Properties predicted by machine learning for possibly hypothetical materials (not simulated directly).

crystal, space group, functional, result
BaSrTiZrO6, F-43m, ML-PBE0, electronic permittivity 4.60
RbTaS5, P21/c, ML-DFT-HSE06, electronic permittivity 5.00
BaZnSn2S6, C2/c, ML-r2SCAN and r2SCAN+rVV10, electronic permittivity 5.46
CaInP12SeN21, P21/m, ML-DFT-r2SCAN, electronic permittivity by r2SCAN 4.46
Tl2FeCu3O4, P-1, "ML-HSE06, on the structure from r2SCAN+U", electronic permittivity 6.30
K2AgP2, Cmcm, ML-DFT-HSE06, electronic permittivity 5.86
FCaCr5O9Se·H2O, P1, ML-DFT-HSE06, electronic permittivity 3.84
GaCuBAsS2, I-4m2, ML-DFT-HSE06, electronic permittivity 7.97
PdSc7W12O48, P1, ML-DFT-HSE06, electronic permittivity 3.24
RbBe5Ge4As3P6, C2/c, ML-r2SCANh, electronic permittivity 9.1
Ga5GeAs3Te, P1, ML-r2SCAN and r2SCAN+rVV10, electronic permittivity 12.5
Rb3MnO4, C2, ML-r2SCAN+U and HSE06, electronic permittivity 2.77